{"compound": "N13Si16", "space_group": "I-43m", "method": "ML-r2SCAN, quasi-harmonic to first order", "direction-averaged linear expansion coefficient αL(300 K) computed with the r2SCAN functional [10⁻⁶/K]": 3.1}
{"compound": "B3Ru7", "space_group": "P63mc, No. 186", "method": "ML-r2SCAN, quasi-harmonic to first order", "direction-averaged linear expansion coefficient αL(300 K) computed with the r2SCAN functional [10⁻⁶/K]": 6.6}